These calculated values have been blurred a little, so none is exact

Calculations on La on Hf's site next to interstitial Li in monoclinic HfO2 (space group P21/c) with approximate HSE06 (remark: some electrons of La_Hf–Li_i(-2) may be the host's own; some electrons of Li_i(-1) may be the host's own) yield a binding energy of the complex for $\mathrm{La_{Hf}}^{1-}$ + $\mathrm{Li_{i}}^{1-}$ → ($\mathrm{La_{Hf}}$–$\mathrm{Li_{i}}$)$^{2-}$ (positive if bound) of 0.48 eV.
With approximate HSE06, we obtain for $\mathrm{P_{C}}$-$\mathrm{B_{C}}$ in carbon (space group Fd$\bar{3}$m) a binding energy of the complex for neutral pair from neutral constituents (positive if bound) of 6.04 eV.
With approximate HSE06, we obtain for $\mathrm{S_{Si}}$-$\mathrm{Al_{Si}}$ in silicon a binding energy of the complex for $\mathrm{Al_{Si}}^{1-}$ + $\mathrm{S_{Si}}^{1+}$ → ($\mathrm{Al_{Si}}$–$\mathrm{S_{Si}}$)$^{0}$ (positive if bound) of 1.35 eV.
With approximate HSE06, we obtain for La on Hf's site next to N on O's site in HfZrO4 (space group Pc) (an ordered alloy) a binding energy of the complex for neutral pair from neutral constituents (positive if bound) of 1.48 eV.
Calculations on $\mathrm{Mg_{Al}}$-$\mathrm{Ge_{Al}}$ in alpha-aluminum oxide (space group R$\bar{3}$c) with approximate HSE06 (remark: some electrons of Ge_Al–Mg_Al(-4) may be the host's own; some electrons of Ge_Al(-3) may be the host's own) yield a binding energy of the complex for Fermi level at the conduction band minimum (positive if bound) of -0.69 eV.
Calculations on $\mathrm{H_{i}}$-$\mathrm{Al_{Ga}}$ in gallium nitride with approximate HSE06 yield a binding energy of the complex for $\mathrm{Al_{Ga}}^{0}$ + $\mathrm{H_{i}}^{1-}$ → ($\mathrm{Al_{Ga}}$–$\mathrm{H_{i}}$)$^{1-}$ (positive if bound) of 0.33 eV.